Estimated by a model fitted to DFT

## I4/mmm Gd₂BiO₂(001)/P6/mmm NbB₂(0001) stack
ML-estimated r2SCAN+rVV10 results
work of interfacial separation: 3.28 J m⁻²

## Pt(001)/BaF₂(111) stack
ML-estimated r2SCAN+rVV10 results
remark: this method failed a lab check: a work of adhesion's change between two substrates
work of separation (WoS): 0.61 J m⁻²

## Fm3̄m ScSe(100)/P4₂/nmc Zn₃P₂(001) stack
ML-estimated r2SCAN+rVV10 results
remark: this method failed a lab check: work of separation
work of interfacial separation: 0.73 J m⁻²

## Fm3̄m CsF(100)/Fm3̄m SrTe(100) stack
ML-estimated r2SCAN+rVV10 results
work of interfacial separation: 0.46 J m⁻²

## P4/mmm NbRu(111)/Fdd2 Au₂O₃(110) stack
ML-estimated r2SCAN+rVV10 results
remark: this method failed a lab check: work of separation
work of interfacial separation: 6.56 J m⁻²

## Pm-3m SmRh(110) on R-3c Ni3C(01-12)
ML-estimated r2SCAN+rVV10 results
work of interfacial separation: 3.47 J m⁻²

## P6₂22 TaGe₂(101̄0)/Cmcm YGe₃(010) stack
ML-estimated r2SCAN+rVV10 results
work of interfacial separation: 2.54 J m⁻²

## Fm3̄m Ca(100)/P6₃/mmc Pt₂Si₃(101̄0) stack
ML-estimated r2SCAN+rVV10 results
work of interfacial separation: 2.57 J m⁻²

## P4/mmm SrNb₄O₆(001)/Pm3̄n V₃Si(100) stack
ML-estimated r2SCAN+rVV10 results
work of interfacial separation: 1.81 J m⁻²

## C2/c BiO₂(111)/Pnma YCuS₂(100) stack
ML-estimated r2SCAN+rVV10 results
work of interfacial separation: 1.72 J m⁻²

## Pm3̄m TmIn₃(110)/Fm3̄m Rh(110) stack
ML-estimated r2SCAN+rVV10 results
work of interfacial separation: 3.83 J m⁻²

## I4/mcm TiSb₂(101)/Fm3̄m Ag(111) stack
ML-estimated r2SCAN+rVV10 results
work of interfacial separation: 1.59 J m⁻²

## I4/mcm Zr₂Ni(101)/P2₁/m NbSe₃(101̄) stack
ML-estimated r2SCAN+rVV10 results
work of interfacial separation: 2.61 J m⁻²

## Pnnm FeP₂(010)/P3̄m1 MgO₂H₂(0001) stack
ML-estimated r2SCAN+rVV10 results
work of interfacial separation: 0.29 J m⁻²

## Rh(001)/NaF(001) stack
ML-estimated r2SCAN+rVV10 results
remark: this method failed a lab check: a work of adhesion's change between two substrates
work of separation (WoS): 0.47 J m⁻²

## Pmmn RuB2(100) on I4/mmm NbPd3(001)
ML-estimated r2SCAN+rVV10 results
work of interfacial separation: 4.45 J m⁻²

## Pm-3m VIr3(110) on P63/mmc Ti2AlC(0001)
ML-estimated r2SCAN+rVV10 results
work of interfacial separation: 6.03 J m⁻²

## P-4m2 Ga2AsP(001) [zincblende (100)] on F-43m AlP(110)
ML-estimated r2SCAN+rVV10 results
work of interfacial separation: 1.24 J m⁻²

## Pm3̄n Nb₃Te(110)/Fm3̄m Pd(111) stack
ML-estimated r2SCAN+rVV10 results
work of interfacial separation: 5.24 J m⁻²

## P6/mmm AlB2(10-11) on P63/mmc Ti2InN(10-10)
ML-estimated r2SCAN+rVV10 results
work of interfacial separation: 1.81 J m⁻²

## P4/mmm MnIr(110)/Imm2 Cu₂SnTe₃(101) stack
ML-estimated r2SCAN+rVV10 results
work of interfacial separation: 2.33 J m⁻²

## Pnma Fe₃C(010)/P4/mmm MnIr(101) stack
ML-estimated r2SCAN+rVV10 results
work of interfacial separation: 4.35 J m⁻²

## Fm-3m Rh(100) on Cmme Pb2OClF(010)
ML-estimated r2SCAN+rVV10 results
remark: this method failed a lab check: work of separation
work of interfacial separation: 1.02 J m⁻²

## P63/mmc Lu(10-11) on P42/nmc ZrO2(101)
ML-estimated r2SCAN+rVV10 results
remark: this method failed a lab check: work of separation
work of interfacial separation: 2.45 J m⁻²

## Pm3̄m AuZn(110)/I4̄2m Cu₂CdGeTe₄(110) stack
ML-estimated r2SCAN+rVV10 results
remark: this method failed a lab check: work of separation
work of interfacial separation: 0.95 J m⁻²

## Pm-3m FeCo(110) on I4/mcm KInTe2(100)
ML-estimated r2SCAN+rVV10 results
remark: this method failed a lab check: work of separation
work of interfacial separation: 1.41 J m⁻²

## Pm3̄m LaMg(110)/Pm3̄m Ca₃SnO(110) stack
ML-estimated r2SCAN+rVV10 results
remark: this method failed a lab check: work of separation
work of interfacial separation: 0.91 J m⁻²

## Pa3̄ PdSb₂(110)/P6/mmm ScB₂(101̄1) stack
ML-estimated r2SCAN+rVV10 results
work of interfacial separation: 2.23 J m⁻²

## P6₂22 NbSi₂(0001)/Cmcm Pd₃S(001) stack
ML-estimated r2SCAN+rVV10 results
work of interfacial separation: 3.19 J m⁻²

## R3̄m Ti₈C₅(0001)/P6₃mc AlN(0001)A stack
ML-estimated r2SCAN+rVV10 results
remark: this method failed a lab check: work of separation
work of interfacial separation: 4.49 J m⁻²

## Im-3m Li(110) on Ibam V6Si5(010)
ML-estimated r2SCAN+rVV10 results
work of interfacial separation: 2.08 J m⁻²

## R3̄c Zr₃O(101̄1)/Fm3̄m La(100) stack
ML-estimated r2SCAN+rVV10 results
work of interfacial separation: 2.31 J m⁻²